AsIr4OP2 (space group I41/acd) / ML-r2SCAN+rVV10 / lowest-energy plasmon 21.3 eV